Learned estimates of DFT results:

Calculations on spinel CdAl2Se4 (absolute temperature 300 K) with ML-r2SCAN yield a κL at 100 nm grain size of 2.64 W/m-K.
With ML-r2SCAN, we obtain for KSiAsS4 (space group Pmc21) (at 300 K) a κL at 100 nm grain size of 0.69 W/m-K.